Surrogate-model predictions

Crystal & Functional & Work of separation [J/m²] \\
\hline
MoSi2 (110) grown on TaN (10-11) [P-6m2] & ML-r²SCAN+rVV10 & 4.29 \\